Rough figures, taken from calculations and perturbed at random

{"formula": "hexagonal lanthana", "sg": "P-3m1", "case": "Ge-vacancy pair (Ge_La–V_La)", "xc": "approximate HSE", "remark": "some electrons of Ge_La–v_La(-6) may be the host's own; Ge_La–v_La(-6) may not be converged; Ge_La–v_La can rearrange into a lower defect; the host may rearrange around Ge_La–v_La(-6)", "association energy for Ge_La′′′ + V_La′′′ ⇌ (Ge_La-V_La)′′′′′′ (> 0 is attractive) [eV]": -0.93}
{"formula": "monoclinic hafnia", "case": "Ca-Sn pair (Ca_Hf–Sn_Hf)", "xc": "approximate HSE", "remark": "some electrons of Ca_Hf–Sn_Hf(-4) may be the host's own", "association energy for Ca_Hf′′ + Sn_Hf′′ ⇌ (Ca_Hf-Sn_Hf)′′′′ (> 0 is attractive) [eV]": -0.82}
{"formula": "monoclinic ZrO2", "sg": "P21/c", "case": "interstitial H next to interstitial O", "xc": "approximate HSE", "association energy for H_i• + O_i× ⇌ (H_i-O_i)• (> 0 is attractive) [eV]": 0.28}
{"formula": "bixbyite indium(III) oxide", "sg": "Ia-3", "case": "Mg-Zn pair (Mg_In–Zn_In)", "xc": "approximate HSE", "remark": "the host may rearrange around Mg_In–Zn_In(+1); the host may rearrange around Zn_In(+1)", "association energy for Mg_In× + Zn_In• ⇌ (Mg_In-Zn_In)• (> 0 is attractive) [eV]": 1.47}
{"formula": "zinc-blende SiGe", "case": "B-H pair (B_Ge–H_i), ordered alloy", "xc": "approximate HSE", "association energy for B_Ge′ + H_i′ ⇌ (B_Ge-H_i)′′ (> 0 is attractive) [eV]": 0.01}
{"formula": "beta-gallium(III) oxide", "case": "C-Zn pair (C_O–Zn_Ga)", "xc": "approximate HSE", "association energy for C_O′ + Zn_Ga′ ⇌ (C_O-Zn_Ga)′′ (> 0 is attractive) [eV]": -1.3}
{"formula": "zinc-blende InP", "sg": "F-43m", "case": "Cd on In's site next to N on P's site", "xc": "approximate HSE", "association energy for Fermi level at the valence band maximum (> 0 is attractive) [eV]": 0.33}
{"formula": "α-aluminum oxide", "sg": "R-3c", "case": "C-Ti pair (C_O–Ti_Al)", "xc": "approximate HSE", "remark": "C_O–Ti_Al(+7) may not be converged; the host may rearrange around C_O–Ti_Al(+7); C_O(+6) may not be converged", "association energy for C_O•••••• + Ti_Al• ⇌ (C_O-Ti_Al)••••••• (> 0 is attractive) [eV]": -2.72}
{"formula": "B4 zinc oxide", "case": "F-N pair (F_O–N_O)", "xc": "approximate HSE", "remark": "F_O–N_O(+5) has rearranged away from the named sites; F_O–N_O(+5) may not be converged; the host may rearrange around N_O(+3)", "association energy for F_O• + N_O••• + h⁺ ⇌ (F_O-N_O)••••• (> 0 is attractive) [eV]": -1.2}
{"formula": "HfZrO4 (HZO)", "sg": "Pc", "case": "F-vacancy pair (F_O–V_O), ordered alloy", "xc": "approximate HSE", "association energy for F_O• + V_O• ⇌ (F_O-V_O)•• (> 0 is attractive) [eV]": -0.12}
{"formula": "beta-silicon nitride", "case": "Al-Hf pair (Al_Si–Hf_Si)", "xc": "approximate HSE", "association energy for Al_Si′ + Hf_Si× ⇌ (Al_Si-Hf_Si)′ (> 0 is attractive) [eV]": -0.09}
{"formula": "2H-molybdenum disulphide", "sg": "P63/mmc", "case": "Re-vacancy pair (Re_Mo–V_S)", "xc": "approximate HSE", "remark": "the donor level of Re_Mo is probably too deep", "association energy for Re_Mo• + V_S× ⇌ (Re_Mo-V_S)• (> 0 is attractive) [eV]": 0.2}
{"formula": "periclase (magnesium oxide)", "case": "Li-Na pair (Li_Mg–Na_Mg)", "xc": "approximate HSE", "association energy for Fermi level in the middle of the gap (> 0 is attractive) [eV]": -0.23}
{"formula": "diamond-cubic germanium", "sg": "Fd-3m", "case": "Al-Sn pair (Al_Ge–Sn_Ge)", "xc": "approximate HSE", "association energy for Al_Ge′ + Sn_Ge× ⇌ (Al_Ge-Sn_Ge)′ (> 0 is attractive) [eV]": -0.14}
{"formula": "4H-SiC", "sg": "P63mc", "case": "Al on Si's site next to Ge on Si's site", "xc": "approximate HSE", "association energy for Al_Si× + Ge_Si× ⇌ (Al_Si-Ge_Si)× (> 0 is attractive) [eV]": 0.03}
{"formula": "C", "sg": "Fd-3m", "case": "As on C's site next to a vacancy of C", "xc": "approximate HSE", "association energy for As_C• + V_C′′ ⇌ (As_C-V_C)′ (> 0 is attractive) [eV]": 10.88}
{"formula": "alpha-gallium nitride", "case": "vacancy-F pair (V_Ga–F_i)", "xc": "approximate HSE", "remark": "v_Ga–F_i(-4) may not be converged; v_Ga–F_i can rearrange into a lower defect; F_i can rearrange into a lower defect", "association energy for V_Ga′′′ + F_i′ ⇌ (V_Ga-F_i)′′′′ (> 0 is attractive) [eV]": -0.07}
{"formula": "tetragonal STO", "case": "La-vacancy pair (La_Sr–V_Sr)", "xc": "approximate HSE", "remark": "sensitive to the host's soft mode; the perfect host can distort, which the reference lacks; the host may rearrange around v_Sr(0)", "association energy for neutral pair from neutral constituents (> 0 is attractive) [eV]": 2.08}
{"formula": "cubic zinc telluride", "case": "vacancy-vacancy pair (V_Te–V_Te)", "xc": "approximate HSE", "remark": "v_Te–v_Te can rearrange into a lower defect; v_Te can rearrange into a lower defect", "association energy for V_Te•• + V_Te•• ⇌ (V_Te-V_Te)•••• (> 0 is attractive) [eV]": -1.3}
{"formula": "silicon-I", "case": "Pt-Sn pair (Pt_Si–Sn_Si)", "xc": "approximate HSE", "association energy for Pt_Si•• + Sn_Si× ⇌ (Pt_Si-Sn_Si)•• (> 0 is attractive) [eV]": -0.04}
{"formula": "w-aluminum nitride", "case": "Mg-Sc pair (Mg_Al–Sc_Al)", "xc": "approximate HSE", "association energy for Mg_Al′ + Sc_Al× ⇌ (Mg_Al-Sc_Al)′ (> 0 is attractive) [eV]": -0.13}
{"formula": "InGaZnO4 (IGZO)", "sg": "P2/m", "case": "Al-Si pair (Al_Ga–Si_Ga), ordered alloy", "xc": "approximate HSE", "association energy for neutral pair from neutral constituents (> 0 is attractive) [eV]": 0.15}
{"formula": "zinc-blende gallium phosphide", "sg": "F-43m", "case": "Cd-Mg pair (Cd_Ga–Mg_Ga)", "xc": "approximate HSE", "association energy for Fermi level at the valence band maximum (> 0 is attractive) [eV]": -0.23}
{"formula": "Cu2O (copper(I) oxide)", "sg": "Pn-3m", "case": "vacancy-vacancy pair (V_Cu–V_O)", "xc": "approximate HSE", "remark": "the host may rearrange around v_Cu(0)", "association energy for neutral pair from neutral constituents (> 0 is attractive) [eV]": -0.12}